A fitted model's guesses for real and hypothetical materials.

With ML-DFT-r2SCAN, we obtain for GaPtAu2 (I4/mmm) an elastic modulus (E) of 72 GPa.
With ML-DFT-r2SCAN, we obtain for Ca5CuSi2Pd5 (Pmmm, No. 47) an imaginary relative permittivity (2nk) at 633 nm of 12.4.
With ML-DFT-r2SCAN, we obtain for Ba2Mg6Pd3 (P-62m) an imaginary part of the interband dielectric function at 2 eV of 9.7.
With ML-DFT-r2SCAN, we obtain for ScHfMnB4 (Imm2, No. 44) a lowest volume plasmon energy E_p of 21.2 eV.
With ML-DFT-r2SCAN, we obtain for ordered Al0.5Ga0.5Ag14Au (Amm2, No. 38) an estimated band gap including spin-orbit coupling of 0.00 eV.
With ML-DFT-r2SCAN, we obtain for LaPd3Al2 (Cmcm, No. 63) a ΔH_f (incl. SOC) of -0.91 eV atom⁻¹.
Calculations on La2AlSb4N (Pa-3) (at 300 K) with ML-DFT-r2SCAN yield a phonon frequency at which cumulative κ_lat reaches 50% of the total of 36.5 cm-1.
With ML-r2SCAN+U shifted to the HSE06 gap, we obtain for Y3FeO6 (Cmc2_1, No. 36) an ideal solar conversion efficiency of a 0.5 micron thick PV cell without phonon-assisted absorption of 0.2 %.
Calculations on Cs2CdV2O6Cl2 (Cm, No. 8) with ML-DFT-r2SCAN yield a maximum on-site magnetic moment of 0.70 μB.
Calculations on Ba2TeZrSe6 (Fm-3m, No. 225) with ML-r2SCAN+rVV10 yield a cohesive energy with SOC of 4.28 eV atom⁻¹.
With ML-DFT-r2SCAN, we obtain for GdIn31O48 (P1, No. 1) a RI of 2.08.
With ML-DFT-HSE06, we obtain for CaBe2P2O9 (Pnma, No. 62) an estimated minimum direct band gap of 6.79 eV.